Surrogate-model predictions

estimated r2SCAN+rVV10 run on fcc Cu(110)/cubic Rb2S(111) interface (remark: this method failed a lab check: work of separation) finished: work of separation per unit area = 0.5 J/m²
estimated r2SCAN+rVV10 run on CuAu-type NbIr(100)/rhombohedral Sr2NBr(0001) interface (remark: this method failed a lab check: work of separation) finished: work of separation per unit area = 0.79 J/m²
estimated r2SCAN+rVV10 run on Pt(111) deposited on Ta2B(101) (remark: this method has passed no lab check, and failed one on pairs that react) finished: interface separation energy = 5.4 J/m²
estimated r2SCAN+rVV10 run on tetragonal WSi2(001)/tetragonal CuAlS2(101) interface (remark: this method failed a lab check: work of separation) finished: work of separation per unit area = 1.55 J/m²
estimated r2SCAN+rVV10 run on P6/mmm CoSn(10-10) on Pna21 LiB3O5(210) (remark: this method failed a lab check: work of separation) finished: work of separation per unit area = 0.96 J/m²
estimated r2SCAN+rVV10 run on I-42m V3S(110) on Fm-3m Ni(100) finished: work of separation per unit area = 3.61 J/m²
estimated r2SCAN+rVV10 run on I4/mmm WSi2(001) on Aea2 Si2CN4(100) (remark: this method failed a lab check: work of separation) finished: work of separation per unit area = 1.88 J/m²
estimated r2SCAN+rVV10 run on orthorhombic ScGe2(010)/monoclinic HfSe3(001) interface (remark: this method failed a lab check: work of separation) finished: work of separation per unit area = 1.64 J/m²
estimated r2SCAN+rVV10 run on TiN(001) deposited on Nb-terminated Nb2AlC(0001) (remark: this method has passed no lab check, and failed one on pairs that react) finished: interface separation energy = 3 J/m²
estimated r2SCAN+rVV10 run on Pm-3m FeCo(110) on I-42d CuGaSe2(110) (remark: this method failed a lab check: work of separation) finished: work of separation per unit area = 1.89 J/m²
estimated r2SCAN+rVV10 run on hexagonal Ru7B3(10-10)/orthorhombic ZnAs(100) interface (remark: this method failed a lab check: work of separation) finished: work of separation per unit area = 2.49 J/m²
estimated r2SCAN+rVV10 run on tetragonal ZrH2(101)/FeB-type ZrGe(001) interface finished: work of separation per unit area = 2.04 J/m²
estimated r2SCAN+rVV10 run on cubic V3Sb(110)/hexagonal NbN(10-10) interface finished: work of separation per unit area = 4.19 J/m²
estimated r2SCAN+rVV10 run on cubic Fe(110)/cubic Pd3Sn(110) interface finished: work of separation per unit area = 3.72 J/m²
estimated r2SCAN+rVV10 run on B35 CoSn(10-10)/orthorhombic perovskite BaTiO3(100) interface (remark: this method failed a lab check: work of separation) finished: work of separation per unit area = 1.53 J/m²
estimated r2SCAN+rVV10 run on hexagonal SrAgP(10-12)/rhombohedral LaCuO2(11-20) interface finished: work of separation per unit area = 0.96 J/m²